Estimates, from a fitted model

Each compound, then its ML-estimated bulk modulus [GPa]
RbS₂ 14.1
Au₂EuGe₂ 82
O₂₅Sm₆Ti₂Zr₆ 168
BaP₁₂Ru₄ 166
BiS₈Ti₆ 79
CuN₂Pd 159
AgOSbSe 70
Ti0.99Nb0.01C0.98 243